Machine-learning estimates, not calculations

The B-Sn pair (B_In–Sn_Ga) in InGaZnO₄ (indium gallium zinc oxide) (P2/m) (chemically ordered alloy) was studied in ML-predicted HSE06, where its E_bind for B_In[+1] + Sn_Ga[+1] ⇌ (B_In-Sn_Ga)[+2] (> 0 is attractive) equals -0.07 eV. Within surrogate HSE06, the Cu-Co pair (Cu_Sn–Coᵢ) in tetragonal tin(II) oxide is found to have an E_bind for neutral pair from neutral constituents (> 0 is attractive) of 1.21 eV. Interstitial F next to interstitial Li in α-quartz GeO2 (P3121) was studied in surrogate HSE06, where its E_bind for neutral pair from neutral constituents (> 0 is attractive) equals 4.92 eV. Within ML-predicted HSE06, the Br-H pair (Br_Si–Hᵢ) in 4H-carborundum (P6₃mc) is found to have an E_bind for E_F = E_v + E_g/2 (> 0 is attractive) of 1.2 eV. Within estimated HSE06, the Sr-O pair (Sr_Zr–Oᵢ) in monoclinic zirconium(IV) oxide is found to have an E_bind for Sr_Zr[-2] + Oᵢ[0] ⇌ (Sr_Zr-Oᵢ)[-2] (> 0 is attractive) of 0.62 eV. The N-N pair (N_O–N_O) in monoclinic hafnium(IV) oxide was studied in ML-estimated HSE06, where its E_bind for N_O[-1] + N_O[+2] ⇌ (N_O-N_O)[+1] (> 0 is attractive) equals 2.34 eV. Within estimated HSE06, the Zn-Fe pair (Zn_Ga–Feᵢ) in zinc-blende gallium monoarsenide (F4̄3m) is found to have an E_bind for Zn_Ga[-1] + Feᵢ[+1] + h⁺ ⇌ (Zn_Ga-Feᵢ)[+1] (> 0 is attractive) of 0.5 eV. Sb on La's site next to Sr on La's site in rhombohedral LaAlO3 (R-3c) was studied in ML-predicted HSE06, where its E_bind for neutral pair from neutral constituents (> 0 is attractive) equals 2.9 eV.